## GaVO4(1 1 0) surface (space group #63), from the bulk band edges
ML-r²SCAN results
IP: 9.68 eV

## GdTiTaO6(1 0 0) surface (space group #14), from the bulk band edges
ML-HSE results
IP: 8.24 eV

## Ge2Cd3TeS4(1110) surface (space group #119), from the bulk band edges
ML-HSE results
IP: 5.43 eV

## Zn8O15(-1 1 1) surface (space group #2), from the bulk band edges
ML-HSE results
IP: 6.45 eV

## KRbO(1 0 0) surface (space group #12), from the bulk band edges
ML-r²SCAN results
IP: 1.72 eV

## CsSeO3F (space group P21/c), (001) surface, from the bulk band edges
ML-r²SCAN results
IP: 7.60 eV

## MgZrP2(11-20) surface (space group #166), from the bulk band edges
ML-HSE results
IP: 5.02 eV

## FrAlSe2 (space group I4/mcm), (110) surface, from the bulk band edges
ML-HSE results
IP: 3.80 eV